Formula  Symmetry  System  Method  Remark  Result
InZr$_4$Se$_8$  #166  -  ML-DFT-r2SCAN  without LO-TO splitting  highest optical phonon frequency at Γ 243 cm⁻¹
single-layer MoSSe (S side down) supported on TaC(100)  -  -  ML-r²SCAN+rVV10  -  ideal work of separation (unrelaxed) 0.8 J m⁻²
La2NiRu  Amm2  neutral La vacancy, La-rich  ML-DFT-r2SCAN  -  ΔE$_f$ 2.8 eV
amorphous Ga0.7Nd0.3O1.5 on monolayer WS2  -  -  ML-r²SCAN with hybrid band edges  a learned potential made the glass; this method failed a lab check; 4f levels left out  electron tunneling barrier 1.2 eV
Ce4Se3Cl4  Pmm2  -  ML-r²SCAN+U  -  CBM effective mass 4 m_0
LaZn on a ZrO$_2$ substrate  -  -  ML-DFT-r2SCAN  a learned potential made the glass  work of separation W$_{sep}$ without relaxation 3.4 J m⁻²
Fe$_2$Co$_3$Zn  #164  neutral Co vacancy defect (VCo), Co-rich regime  ML-DFT-r2SCAN  -  ΔE$_f$ 1.6 eV
CdP$_2$  #96  P-site C (CP)  ML-DFT-HSE06  further charges may be stable  E(0/−) - E$_{VBM}$ 0.6 eV
HfMn$_4$N$_2$  #136  -  ML-DFT-r2SCAN  -  heat of formation -0.7 eV/atom
C$_{14}$H$_{12}$O$_6$S$_3$  #15  -  ML-r²SCAN+rVV10  without LO-TO splitting  highest optical phonon frequency at Γ 3296 cm⁻¹
trigonal La$_2$O$_3$(0001) on top of LuSe(0001) (R3m)  -  -  ML-r²SCAN+rVV10  this method failed a lab check  interfacial work of separation 1.9 J m⁻²
La$_7$GaCu$_2$Ag$_4$Sn$_{12}$  #129  -  ML-DFT-r2SCAN  -  estimated band gap 0.0 eV
Pt$_5$Ga (20$\bar{2}$1)  #189  -  ML-DFT-r2SCAN  -  surface formation energy 1.6 J m⁻²
SrIn$_2$Si$_3$O$_{10}$  #11  -  ML-DFT-r2SCAN  -  high-frequency relative permittivity 3.1
NH$_4$GeWSe$_4$  #1  -  ML-r²SCAN+rVV10  -  valence-band hole effective mass 1.9 m_0
AlAs0.0625Sb0.9375/Al0.375Ga0.625As0.375Sb0.625 on GaSb(001)  -  -  ML-HSE06+SOC  this method failed a lab check  barrier height for electrons going from AlAs$_{0.0625}$Sb$_{0.9375}$ to Al$_{0.375}$Ga$_{0.625}$As$_{0.375}$Sb$_{0.625}$ -0.5 eV
RbO(001)/Ba$_3$W$_2$O$_9$(11$\bar{2}$0) interface  -  -  ML-r²SCAN+rVV10 with HSE06 band edges  -  barrier height for holes going from RbO to Ba$_3$W$_2$O$_9$ 2.4 eV
Pd(111) on Al2SiO5(001) (andalusite structure)  -  -  ML-r²SCAN+rVV10 with HSE06 band edges  -  Schottky barrier to the conduction band 4.2 eV
CsNi$_2$S$_3$ (10$\bar{1}$3)  #164  -  ML-r²SCAN+rVV10  -  surface formation energy 0.4 J m⁻²
IrCuSn$_2$  #164  neutral Sn vacancy defect (VSn), Sn-rich regime  ML-DFT-r2SCAN  -  ΔE$_f$ 2.3 eV
Ba3As2  P-3m1  -  ML-DFT-HSE06  -  estimated band gap 1.0 eV
ordered Sn$_{0.8}$Ge$_{0.2}$S  #79  -  ML-DFT-r2SCAN  -  low-frequency dielectric constant 146
CuScSe2  P2/m  -  ML-DFT-r2SCAN  -  CBM effective mass 0.6 m_0
Ba$_6$V$_5$Si$_2$Ni$_4$Ge$_5$  #44  -  ML-DFT-r2SCAN  -  plasma frequency ω$_p$ 1.4 eV
GaTi$_4$N$_3$  #194  -  ML-DFT-r2SCAN  -  mean linear CTE at 300 K 7 ×10⁻⁶ K⁻¹
Sr3Sb2Te2S4  R-3m  -  ML-r²SCAN+rVV10  -  CBM effective mass 0.26 m_0
K$_2$NaNbO$_4$  #82  -  ML-DFT-r2SCAN  -  mean linear CTE at 300 K 20 ×10⁻⁶ K⁻¹
SrHfZr$_2$O$_7$  #5  -  ML-DFT-r2SCAN  without LO-TO splitting  highest optical phonon frequency at Γ 820 cm⁻¹
Sc$_5$GeTe$_5$  #12  -  ML-r²SCAN+rVV10  -  plasma frequency ω$_p$ 2.5 eV
(Na,Mo)O$_x$-inserted amorphous SiO$_2$/HfO$_2$ (inserted cations: 75% Na, 25% Mo)  -  -  ML-DFT-r2SCAN  a learned potential made the glass; this method failed a lab check; the HfO2 is largely crystalline  threshold voltage shift ΔV$_{th}$ -1.40 V
Co$_2$Al$_9$(101) on top of hexagonal CdS(11$\bar{2}$0)  -  -  ML-r²SCAN+rVV10  this method failed a lab check  interfacial work of separation 1.3 J m⁻²
BaZn$_{10}$Hg$_4$Se$_{12}$S$_3$  #43  -  ML-DFT-r2SCAN  -  high-frequency relative permittivity 7.1